ML-r²SCAN+rVV10 predicts that SrF₂(110) on BaGeO₃(001) (remark: this method failed a lab check) has a work of separation W_sep of 0.70 J/m².

ML-r²SCAN+rVV10 gives C16H13ClFNb3Si2S (space group P-1) an electron effective mass m* of 7.2 m_0.

ML-r²SCAN+rVV10 predicts that MoSe₂(0001) on AlSb(110) (remark: this method failed a lab check) has a work of separation W_sep of 0.22 J/m².

ML-DFT-HSE06 gives Ba4SnAs4 (space group P42/nmc) a predicted energy gap of 0.89 eV.